Estimated by a model fitted to DFT

Fm-3m Rh(110) on I4/mcm Pt3Ge(211) / estimated r²SCAN+rVV10 / interfacial work of separation: 3.97 J m-2
hexagonal Ru(0001)/cubic InTe(111) stack / estimated r²SCAN+rVV10 / interfacial work of separation: 2.11 J m-2
hexagonal Ti(10-10)/tetragonal CuMnAs(100) stack / estimated r²SCAN+rVV10 / interfacial work of separation: 3.51 J m-2
tetragonal Ta5Si3(110)/orthorhombic ZrSi(001) stack / estimated r²SCAN+rVV10 / interfacial work of separation: 4.38 J m-2
tetragonal NbBO4(110)/cubic Ge(100) stack / estimated r²SCAN+rVV10 / interfacial work of separation: 0.81 J m-2
F-43m ZnSe(100) on Pm-3m KZnF3(110) / estimated r²SCAN+rVV10 / interfacial work of separation: 0.49 J m-2
hexagonal YSi2(11-20)/trigonal PtTe2(0001) stack / estimated r²SCAN+rVV10 / interfacial work of separation: 0.77 J m-2
orthorhombic InI(010)/rhombohedral B(01-12) stack / estimated r²SCAN+rVV10 / interfacial work of separation: 1.81 J m-2
hexagonal K3P(0001)/orthorhombic Ge2ON2(110) stack / estimated r²SCAN+rVV10 / interfacial work of separation: 1.58 J m-2
trigonal AgScSe2(0001)/orthorhombic La3TaO7(110) stack / estimated r²SCAN+rVV10 / interfacial work of separation: 1.62 J m-2
hexagonal C(0001)/orthorhombic Zr2Se(010) stack / estimated r²SCAN+rVV10 / interfacial work of separation: 0.88 J m-2
P-6m2 MoC(10-10) on Fm-3m AcH2(111) / estimated r²SCAN+rVV10 / interfacial work of separation: 2.82 J m-2
TaN(10-10) (P-62m)/orthorhombic Gd3GaO6(110) stack / estimated r²SCAN+rVV10 (remark: this method failed a lab check: work of separation) / interfacial work of separation: 2.52 J m-2
TiN(001) on MgGa2O4(001) (spinel structure) / estimated r²SCAN+rVV10 (remark: this method failed a lab check: a work of adhesion's change between two substrates) / interfacial work of separation: 2.12 J m-2
hexagonal Zr5Al3C(10-10)/trigonal Co2AlSi2(11-20) stack / estimated r²SCAN+rVV10 / interfacial work of separation: 3.49 J m-2
Pm-3m VTc(100) on I41/a ZrGeO4(001) / estimated r²SCAN+rVV10 (remark: this method failed a lab check: work of separation) / interfacial work of separation: 2.86 J m-2
orthorhombic InGaN2(010) [wurtzite (10-10)]/rhombohedral BaTiO3(11-20) stack / estimated r²SCAN+rVV10 / interfacial work of separation: 1.78 J m-2
monoclinic HgCdO2(11-1)/orthorhombic Ba2ZnBi2(110) stack / estimated r²SCAN+rVV10 / interfacial work of separation: 1.03 J m-2
orthorhombic HfSi(001)/tetragonal TaO2(100) stack / estimated r²SCAN+rVV10 / interfacial work of separation: 1.68 J m-2
hexagonal Hf3Al3C5(0001)/hexagonal ZrNi3(0001) stack / estimated r²SCAN+rVV10 / interfacial work of separation: 3.27 J m-2
cubic HoS(100)/cubic RbBr(100) stack / estimated r²SCAN+rVV10 (remark: this method failed a lab check: work of separation) / interfacial work of separation: 0.39 J m-2
hexagonal MoC(10-10)/orthorhombic TiSi(110) stack / estimated r²SCAN+rVV10 / interfacial work of separation: 3.59 J m-2
orthorhombic TiGe2(010)/tetragonal Zr2Ni(110) stack / estimated r²SCAN+rVV10 / interfacial work of separation: 3.87 J m-2
rhombohedral As(0001)/cubic AgCl(110) stack / estimated r²SCAN+rVV10 (remark: this method failed a lab check: work of separation) / interfacial work of separation: 0.57 J m-2
Pnnm OsP2(010) on I4/m Ga2Te5(100) / estimated r²SCAN+rVV10 / interfacial work of separation: 0.96 J m-2
monoclinic Cu6Sn5(001)/orthorhombic DyCl3(001) stack / estimated r²SCAN+rVV10 (remark: this method failed a lab check: work of separation) / interfacial work of separation: 0.42 J m-2
hexagonal LaCu2(0001)/orthorhombic HfSi(210) stack / estimated r²SCAN+rVV10 / interfacial work of separation: 2.63 J m-2
cubic Co(111)/orthorhombic ZrPtGe(001) stack / estimated r²SCAN+rVV10 / interfacial work of separation: 3.67 J m-2
P21212 Pd7Se4(010) on P63/mmc SrAgP(10-10) / estimated r²SCAN+rVV10 (remark: this method failed a lab check: work of separation) / interfacial work of separation: 1.52 J m-2
orthorhombic CuTe(001)/hexagonal Ti3AlC2(0001) stack / estimated r²SCAN+rVV10 / interfacial work of separation: 2.39 J m-2
Fm-3m Li2Se(111) on I41/amd CaCrO4(100) / estimated r²SCAN+rVV10 / interfacial work of separation: 0.5 J m-2
cubic Nb(111)/tetragonal FePt(001) stack / estimated r²SCAN+rVV10 / interfacial work of separation: 5.03 J m-2